Rough figures, taken from calculations and perturbed at random.

For a system consisting of B on Si's site next to Mg on Si's site in β-Si3N4 (P63/m), the approximate HSE06 hybrid DFT complex binding energy for neutral defects (> 0 is attractive) is about 1.2 eV.
Within approximate HSE06 hybrid DFT, the complex binding energy for neutral defects (> 0 is attractive) for the oxygen–boron complex (O_{C}–B_{Si}) in 4H-SiC (P63mc) comes to about 3.73 eV.
The predicted complex binding energy for neutral defects (> 0 is attractive) for the tin–sulfur complex (Sn_{Ga}–S_{O}) in β-Ga2O3, using approximate HSE06 hybrid DFT, is about -0.20 eV.
For La on Hf's site next to La on Hf's site in monoclinic HfO2 (P21/c) (remark: the host may rearrange around La_Hf–La_Hf(0)), the complex binding energy for neutral defects (> 0 is attractive) expected from approximate HSE06 hybrid DFT is 0.78 eV.
For the complex binding energy for neutral defects (> 0 is attractive) of the fluorine–fluorine complex (F_{O}–F_{O}) in MgO (Fm-3m), approximate HSE06 hybrid DFT yields about 1.36 eV.
Within approximate HSE06 hybrid DFT, the complex binding energy for neutral defects (> 0 is attractive) for the vacancy–nitrogen complex (Vac_{Zn}–N_{Se}) in cubic ZnSe (remark: the host may rearrange around N_Se–v_Zn(0); N_Se–v_Zn can rearrange into a lower defect) comes to about 0.80 eV.
The table lists the approximate HSE06 hybrid DFT complex binding energy for neutral defects (> 0 is attractive) for the hydrogen–silicon complex (H_{i}–Si_{Al}) in θ-Al2O3 as about 4.21 eV.
Applied to the zirconium–nitrogen complex (Zr_{Si}–N_{O}) in low quartz (SiO2), approximate HSE06 hybrid DFT gives the complex binding energy for neutral defects (> 0 is attractive) as -0.41 eV.
